Task: estimate the ML-r2SCAN with HSE06 band edges result for a nitrogen-on-oxygen substitution in SrNb2O4 (#57) (growth conditions giving the lowest defect formation energy) (remark: further charges may be stable).
Answer: formation energy ΔE_f with the Fermi level at the center of the bandgap 0.15 eV

Q: What does ML-r2SCAN with HSE06 band edges give for antisite aluminum on the beryllium sublattice in BeAlGeN3 (#9) (growth conditions giving the lowest defect formation energy) (remark: further charges may be stable)?
A: The formation energy ΔE_f with the Fermi level at the center of the bandgap is 0.36 eV.

Q: What does ML-r2SCAN with HSE06 band edges give for the oxygen self-interstitial in Sr3Sc4O9 (#166) (growth conditions giving the lowest defect formation energy) (remark: further charges may be stable)?
A: The formation energy ΔE_f with the Fermi level at the center of the bandgap is 0.47 eV.

Task: estimate the ML-r2SCAN with HSE06 band edges result for the barium self-interstitial in NaBaGaS3 (#62) (growth conditions giving the lowest defect formation energy) (remark: further charges may be stable).
Answer: formation energy ΔE_f with the Fermi level at the center of the bandgap 3.70 eV

Task: estimate the ML-r2SCAN with HSE06 band edges result for an yttrium vacancy in LaYO3 (#62) (growth conditions giving the lowest defect formation energy) (remark: further charges may be stable).
Answer: formation energy ΔE_f with the Fermi level at the center of the bandgap -0.24 eV

Q: What does an ML model of the study of a defect (r2SCAN, against HSE06's band edges, with one trapped carrier's self-interaction removed) give for an interstitial carbon atom in ordered Hf0.5Ti0.5O2 (#2) (remark: further charges may be stable)?
A: The defect formation energy at mid-gap under the most favorable growth conditions is 2.83 eV.

Task: estimate the ML-r2SCAN with HSE06 band edges result for interstitial O in C5H4MgN2O5 (P21) (in the growth that favours it most) (remark: further charges may be stable).
Answer: formation energy ΔE_f with the Fermi level at the center of the bandgap 2.38 eV

Task: estimate the ML-r2SCAN with HSE06 band edges result for an oxygen-on-arsenic substitution in CaZn2As2 (#164) (growth conditions giving the lowest defect formation energy) (remark: further charges may be stable).
Answer: formation energy ΔE_f with the Fermi level at the center of the bandgap 2.04 eV

Q: What does ML-r2SCAN with HSE06 band edges give for a copper-on-silver substitution in AgRhO2 (#166) (growth conditions giving the lowest defect formation energy) (remark: further charges may be stable)?
A: The formation energy ΔE_f with the Fermi level at the center of the bandgap is 0.39 eV.

Task: estimate the ML-r2SCAN with HSE06 band edges result for a silicon-on-aluminum substitution in Y3AlO6 (#36) (growth conditions giving the lowest defect formation energy) (remark: further charges may be stable).
Answer: formation energy ΔE_f with the Fermi level at the center of the bandgap -0.93 eV

Q: What does ML-r2SCAN with HSE06 band edges give for a nitrogen vacancy in C15H15NO8 (#2) (growth conditions giving the lowest defect formation energy) (remark: further charges may be stable)?
A: The formation energy ΔE_f with the Fermi level at the center of the bandgap is 1.96 eV.

Task: estimate the ML-r2SCAN with HSE06 band edges result for a tellurium-on-phosphorus substitution in IrP2 (#14) (growth conditions giving the lowest defect formation energy) (remark: further charges may be stable).
Answer: formation energy ΔE_f with the Fermi level at the center of the bandgap 0.78 eV